These calculated values have been blurred a little, so none is exact.

For Te substituting for As at the In0.25Ga0.75As/GaAs(001) heterointerface (impurity sheet density 1.56×10¹⁴ cm⁻²), we find the approximate HSE06 hybrid DFT energy to transfer the dopant from the In0.25Ga0.75As interior to the interface to be 0.0 eV.
Based on approximate HSE06 + SOC, the ΔE_c (Al0.4375Ga0.5625As relative to AlAs0.75P0.25) for AlAs0.75P0.25/Al0.4375Ga0.5625As on GaAs(001) is estimated at about 0.37 eV.
Our approximate r2SCAN+rVV10 with HSE06 band edges estimate of the ΔE_v (MoSTe relative to PbFI) for PbFI on MoSTe (remark: this method failed a lab check: barrier for holes) is about 2.4 eV.
Checked the approximate r2SCAN meta-GGA 3D migration barrier for diffusion of the Re_{Ni}-v_{Ni} complex in fluorite-type nickel disilicide (Fm-3m) (remark: The final single points moved r2SCAN's barrier by +0.30 eV, so it depends on the k-points, or on which electronic state a run finds; In r2SCAN the search met a form with two or more host atoms on other elements' sites, 2.6 eV under the path's top; The r2SCAN search in 96 sites also met a path whose top is at only about 2.8 eV) and got about 4.40 eV.
The short answer is that the approximate r2SCAN meta-GGA solute–vacancy binding energy E_b (E_b > 0 for attraction) for vacancy-mediated vanadium diffusion on the aluminum sublattice in fcc aluminum (Fm-3m) is 0.06 eV.
